Learned estimates of DFT results for real and hypothetical materials (not calculations):

ML-DFT-r2SCAN run on C10H6ClBrO (space group P21/c) finished: r2SCAN-calculated gap in the absence of spin-orbit effects = 2.41 eV
ML-DFT-r2SCAN run on K2GeO2S (space group C2) finished: r2SCAN-calculated gap in the absence of spin-orbit effects = 3.61 eV
ML-DFT-r2SCAN run on monoclinic ZrLi2K2Se4 (space group C2/m) finished: r2SCAN-calculated gap in the absence of spin-orbit effects = 1.07 eV
ML-DFT-r2SCAN run on cubic EuTlFr2Br6 (space group Fm-3m) finished: r2SCAN-calculated gap in the absence of spin-orbit effects = 0.37 eV
ML-DFT-r2SCAN run on LaAcN2 (space group Pc) finished: r2SCAN-calculated gap in the absence of spin-orbit effects = 0.83 eV
ML-DFT-r2SCAN run on CsK2Ca2PaS6 (space group P-1) finished: r2SCAN-calculated gap in the absence of spin-orbit effects = 2.35 eV
ML-DFT-r2SCAN run on monoclinic C7H12CuN5O3 (space group P21/m) finished: r2SCAN-calculated gap in the absence of spin-orbit effects = 2.16 eV
ML-DFT-r2SCAN run on monoclinic BiAl4S7 (space group Pc) finished: r2SCAN-calculated gap in the absence of spin-orbit effects = 2.19 eV
ML-DFT-r2SCAN run on triclinic ordered PTe1.75Se0.25 (space group P-1) finished: r2SCAN-calculated gap in the absence of spin-orbit effects = 0.90 eV
ML-DFT-r2SCAN run on CsTlC2Cl8 (space group P4/nbm) finished: r2SCAN-calculated gap in the absence of spin-orbit effects = 3.16 eV
ML-DFT-r2SCAN run on monoclinic SrSeO3 (space group P21) finished: r2SCAN-calculated gap in the absence of spin-orbit effects = 4.61 eV
ML-DFT-r2SCAN run on monoclinic C4H10CaOs2O10 (space group C2/c) finished: r2SCAN-calculated gap in the absence of spin-orbit effects = 1.96 eV
ML-DFT-r2SCAN run on triclinic C18H13BrN2O (space group P-1) finished: r2SCAN-calculated gap in the absence of spin-orbit effects = 2.57 eV
ML-DFT-r2SCAN run on orthorhombic ZrO4Se (space group Ima2) finished: r2SCAN-calculated gap in the absence of spin-orbit effects = 4.10 eV
ML-DFT-r2SCAN run on rhombohedral Bi2Al2SrO7 (space group R32) finished: r2SCAN-calculated gap in the absence of spin-orbit effects = 3.86 eV
ML-DFT-r2SCAN run on C16H15FCr2O4 (space group P-1) finished: r2SCAN-calculated gap in the absence of spin-orbit effects = 2.88 eV
ML-DFT-r2SCAN run on TlAsSe2 (space group Pc) finished: r2SCAN-calculated gap in the absence of spin-orbit effects = 1.09 eV
ML-DFT-r2SCAN run on rhombohedral ZnP2S6 (space group R3) finished: r2SCAN-calculated gap in the absence of spin-orbit effects = 2.25 eV
ML-DFT-r2SCAN run on trigonal CdMg2Br6 (space group P-31m) finished: r2SCAN-calculated gap in the absence of spin-orbit effects = 4.04 eV
ML-DFT-r2SCAN run on monoclinic Si9H10N2OSe (space group P21) finished: r2SCAN-calculated gap in the absence of spin-orbit effects = 2.86 eV
ML-DFT-r2SCAN run on orthorhombic Al24Hf11LaLiN40 (space group Cmcm) finished: r2SCAN-calculated gap in the absence of spin-orbit effects = 1.61 eV
ML-DFT-r2SCAN run on rhombohedral USc6O12 (space group R-3) finished: r2SCAN-calculated gap in the absence of spin-orbit effects = 2.33 eV
ML-DFT-r2SCAN run on monoclinic NpInNa2Cl6 (space group C2) finished: r2SCAN-calculated gap in the absence of spin-orbit effects = 1.89 eV
ML-DFT-r2SCAN run on triclinic C8H11Cl2PCoTe (space group P-1) finished: r2SCAN-calculated gap in the absence of spin-orbit effects = 1.61 eV
ML-DFT-r2SCAN run on H13Rh4C14N3O2 (space group P-1) finished: r2SCAN-calculated gap in the absence of spin-orbit effects = 1.01 eV
ML-DFT-r2SCAN run on orthorhombic Al2Si8H14Br2O19 (space group Ibam) finished: r2SCAN-calculated gap in the absence of spin-orbit effects = 5.16 eV
ML-DFT-r2SCAN run on Sr5Ca2SbAsCl8 (space group P-1) finished: r2SCAN-calculated gap in the absence of spin-orbit effects = 1.73 eV
ML-DFT-r2SCAN run on monoclinic ZnAg2SiTeS3 (space group Cm) finished: r2SCAN-calculated gap in the absence of spin-orbit effects = 1.06 eV
ML-DFT-r2SCAN run on Cs6K3GaSb4 (space group P63/mmc) finished: r2SCAN-calculated gap in the absence of spin-orbit effects = 1.09 eV
ML-DFT-r2SCAN run on tetragonal AuSbSe2 (space group P42/m) finished: r2SCAN-calculated gap in the absence of spin-orbit effects = 1.49 eV
ML-DFT-r2SCAN run on monoclinic Sr4AsCl5 (space group C2/m) finished: r2SCAN-calculated gap in the absence of spin-orbit effects = 2.19 eV
ML-DFT-r2SCAN run on monoclinic Ga2CaNaRbP4 (space group P21/m) finished: r2SCAN-calculated gap in the absence of spin-orbit effects = 0.88 eV